Surrogate-model predictions

A pair made of Sb substituting for Si and Si on the N site (SbSi–SiN) in β-Si3N4 was studied in ML-predicted HSE, where its binding energy (positive if they attract) (Fermi level at the valence band's top) equals 0.59 eV.
Ta migration by the interstitial mechanism in SiC (P63mc) (4H, charge +1) was studied in ML-estimated r²SCAN, where its migration barrier equals 2.2 eV.
Within ML-estimated HSE, a pair made of W substituting for B and H at an interstitial site (W_B–H_i) in h-BN (P6_3/mmc) is found to have a binding energy (positive if they attract) (between neutral defects) of 4.2 eV.
Hf on Mo's site next to Zr on Mo's site in 2H-MoS2 (P63/mmc) was studied in surrogate HSE, where its binding energy (positive if they attract) (Hf_Mo(-1) + Zr_Mo(-2) → Hf_Mo–Zr_Mo(-3)) equals -0.72 eV.
A pair made of Al substituting for Hf and Be substituting for Hf (AlHf–BeHf) in monoclinic HfO2 was studied in estimated HSE (remark: shallow levels aren't counted), where its transition level above valence band (-1/-3) equals 1.99 eV.
In on C's site next to Mg on C's site in C (Fd-3m) was studied in estimated HSE, where its binding energy (positive if they attract) (Fermi level at the valence band's top) equals 6.11 eV.
A pair made of K substituting for Ga and Si substituting for N (KGa–SiN) in wurtzite GaN (P6_3mc) was studied in surrogate HSE (remark: shallow levels aren't counted), where its transition level above valence band (+1/-1) equals 1.96 eV.
Re on Zr's site next to Zn on Zr's site in HfZrO4 (Pc) (an ordered alloy) was studied in ML-predicted HSE, where its binding energy (positive if they attract) (Re_Zr(+1) + Zn_Zr(-2) → Re_Zr–Zn_Zr(-1)) equals 0.49 eV.
Within estimated HSE, a pair made of Mg substituting for Zr and vanadium at an interstitial site in monoclinic ZrO2 (P2_1/c) (remark: shallow levels aren't counted) is found to have a transition level above valence band (+1/0) of 2.94 eV.
A pair made of Mg substituting for Si and N substituting for O (MgSi–NO) in zircon-type HfSiO4 was studied in ML-HSE (remark: shallow levels aren't counted), where its transition level above valence band (-1/-2) equals 2.93 eV.
A pair made of a substitutional Ga atom and a substitutional Se atom (GaSi–SeSi) in c-Si was studied in surrogate HSE (remark: shallow levels aren't counted), where its transition level below conduction band (+1/0) equals 0.17 eV.
Within ML-estimated HSE, a pair made of C substituting for O and Nb substituting for Ti (CO–NbTi) in rutile (TiO2) is found to have a binding energy (positive if they attract) (C_O(+4) + Nb_Ti(+1) → C_O–Nb_Ti(+5)) of -0.03 eV.
Lu on Si's site next to Nb on Si's site in alpha-quartz SiO2 (P3221) was studied in ML-estimated HSE (remark: shallow levels aren't counted), where its transition level below conduction band (+2/+1) equals 7.6 eV.
Within surrogate HSE, a pair made of Ge substituting for Ti and P substituting for Sr (GeTi–PSr) in tetragonal SrTiO3 (I4/mcm) (remark: shallow levels aren't counted) is found to have a transition level above valence band (+3/+1) of 1.93 eV.
A pair made of Li substituting for Ga and Na at an interstitial site (Li_Ga–Na_i) in β-Ga2O3 (C2/m) was studied in ML-HSE, where its binding energy (positive if they attract) (Li_Ga(0) + Na_i(+1) → Li_Ga–Na_i(+1)) equals 0.72 eV.
Within ML-estimated HSE, Cu on Ge's site next to P on O's site in rutile GeO2 (P42/mnm) is found to have a binding energy (positive if they attract) (Cu_Ge(-1) + P_O(0) → Cu_Ge–P_O(-1)) of 2.46 eV.
Within surrogate HSE, a pair made of B substituting for Ga and Ti substituting for Ga (BGa–TiGa) in zinc-blende GaAs (F-43m) is found to have a binding energy (positive if they attract) (Fermi level at mid-gap) of 0.03 eV.
Within ML-predicted HSE, a pair made of S substituting for O and vanadium at an interstitial site in B4 ZnO is found to have a binding energy (positive if they attract) (between neutral defects) of 0.1 eV.
As on Al's site next to a vacancy of Al in α-Al2O3 (R-3c) was studied in ML-estimated HSE, where its binding energy (positive if they attract) (As_Al(0) + v_Al(-3) → As_Al–v_Al(-3)) equals 0.43 eV.
A pair made of P substituting for Sn and Cu at an interstitial site (P_Sn–Cu_i) in rutile SnO2 was studied in estimated HSE, where its binding energy (positive if they attract) (Fermi level at mid-gap) equals 0.12 eV.
A pair made of a substitutional P atom and a substitutional S atom (PGe–SGe) in diamond-cubic Ge (Fd-3m) was studied in ML-HSE, where its binding energy (positive if they attract) (Fermi level at the valence band's top) equals 0.17 eV.
A pair made of Ta substituting for Al and the Al self-interstitial (Ta_Al–Al_i) in wurtzite AlN (P6_3mc) was studied in surrogate HSE (remark: shallow levels aren't counted), where its transition level below conduction band (+1/0) equals 0.97 eV.